ML-r²SCAN gives La2Sn5 on 6H-SiC(0001) an interfacial energy of 1.51 J/m2.

ML-r²SCAN predicts that HfGe2 on a GaP(110) substrate has an interfacial energy of 0.57 J/m2.